Estimated by a model fitted to DFT

surrogate HSE06 run on monoclinic HfO2 [P21/c], C on Hf's site next to Ta on Hf's site (remark: shallow levels aren't counted) finished: (3−/4−) thermodynamic transition level above the valence band edge = 5.14 eV